Approximate values: calculated results with some random noise added.

The short answer is that the approximate r2SCAN E(Ga site, 2nd In0.5Ga0.5P atomic layer) − E(main interface site) for magnesium incorporated on aluminum, gallium or indium sites at the interface between In0.5Al0.5P and the In0.5Ga0.5P(001) substrate (1.55×10¹⁴ atoms/cm²) is about 0.0 eV.
The E_seg relative to the bulk for S_Ge at the a-Ti0.50(Si,Ge)0.50/Si0.5Ge0.5 interface (layer 1, site 3, neighbors: 3 Ti + 2 Ge + 1 Si, sample 2), according to approximate HSE06 + spin-orbit coupling, is about -2.55 eV.
Turning to the (Sc_Si + B_C) complex in 4H-carborundum (remark: B_C–Sc_Si(+3) can rearrange into a lower defect; B_C–Sc_Si(+3) has rearranged away from the named sites; B_C–Sc_Si can rearrange into a lower defect), the approximate HSE06 metastable (3+/2+) triple donor level below the conduction band amounts to about 2.66 eV.
Result for a-Co0.50Si0.50/Si interface model 3 with P_Si in plane 3 (site 1, 4 Si in the first shell), approximate HSE06 (Ansatz, unrelaxed) level, E_seg relative to the bulk: about -0.47 eV.
At the approximate r2SCAN level, the E_mig for 3D diffusion for diffusion of interstitial F in zinc telluride (q=-1) is 1.1 eV.
In approximate PBE0, the metastable (−/2−) double acceptor level above the valence band associated with Ca_Hf in monoclinic hafnium(IV) oxide is 1.57 eV.
Within approximate r2SCAN, the (−/2−) double acceptor level above the valence band for the (V_N + Zn_Al) complex in aluminium nitride comes to 4.3 eV.
Approximate r2SCAN puts the barrier to migration along the (0 0 1) plane for diffusion of interstitial C in zinc monoxide (q=+4) at 1.4 eV.
Approximate r²SCAN+rVV10 with HSE06 band edges puts the valence band offset ΔE_v (positive if lower in RbDyS2) for a PbSe(110) [Fm-3m]/RbDyS2(10-14) [R-3m] heterostructure (remark: 4f levels left out) at about 1.5 eV.
In approximate r²SCAN+rVV10, the W_sep associated with TiO(001) [C2/m] grown on ZnGeN2(010) [Pna2_1] (remark: this method failed a lab check: work of separation) is about 2.5 J/m2.
For interstitial oxygen at the interface of GaAs grown on (001)-oriented germanium (1.55×10¹⁴ atoms/cm²) (remark: a nearly equal site gives another shift), the partition energy ΔE_part (GaAs − Ge) at the approximate r2SCAN level of theory is about 0.3 eV.
System: the (Sr_Zr + C_O) complex in baddeleyite (zirconium(IV) oxide); functional: approximate r2SCAN; minimum energy found with respect to the nearest pair for charge -4 and defect–defect distance 3.88 Å: -0.8 eV.
The valence band offset ΔE_v (positive if lower in BeTe) that approximate r²SCAN+rVV10 with HSE06 band edges assigns to a Sb2S3(100) [Pnma]/BeTe(110) [F-43m] heterostructure is about -1.29 eV.
The approximate r²SCAN (VASP, relaxed) prediction for the ΔSBH for electrons of B for Ge in plane 2 (site 7, with 1 Ti, 2 Ge and 1 Si as neighbours) at a contact of amorphous Ti0.50(Si,Ge)0.50 on Si0.5Ge0.5, wide sample 9 is 0.0 eV.
For vacancy-assisted diffusion of substitutional Si on Ir sites in iridium, the energy required to form a vacancy at the approximate r2SCAN level of theory is 1.30 eV.
